Estimated by a model fitted to DFT

Crystal & Space group & System & Functional & Remark & Result \\
\hline
4H-SiC & P63mc, No. 186 & substitutional I on the C site adjacent to substitutional Ta on the Si site & ML-predicted DFT-HSE06 & shallow levels aren't counted & E(0/−) - E_VBM 3.04 eV \\
baddeleyite-type HfO2 & - & substitutional C on the Hf site adjacent to substitutional Fe on the Hf site & ML-DFT-HSE06 & shallow levels aren't counted & E(4−/6−) - E_VBM 5.47 eV \\